# Surrogate-model predictions for real and hypothetical materials (not simulated directly)

Q: What does ML-r²SCAN+rVV10 give for BiCaSn (#189)?
A: The estimated VBM–CBM gap is 0.00 eV.

Q: What does ML-r²SCAN give for AuHfTi (#99)?
A: The estimated VBM–CBM gap is 0.00 eV.

Task: estimate the ML-r²SCAN result for InSbO4 (Cmmm).
Answer: estimated VBM–CBM gap 1.40 eV

Q: What does ML-r²SCAN+rVV10 give for Ga$_3$S$_{23}$Sn$_4$Zr$_6$ (#9)?
A: The estimated VBM–CBM gap is 0.00 eV.

Task: estimate the ML-r²SCANh result for Ag$_2$AlAs$_6$CuIn$_2$ (#63).
Answer: estimated VBM–CBM gap 0.07 eV

Task: estimate the ML-r²SCAN result for BIrLaPt (#129).
Answer: estimated VBM–CBM gap 0.00 eV

Task: estimate the ML-r²SCAN result for MgBa4O5 (R-3m).
Answer: estimated VBM–CBM gap 2.53 eV

Q: What does ML-r²SCAN give for Sc2Pa3Rh2 (P-62m)?
A: The estimated VBM–CBM gap is 0.00 eV.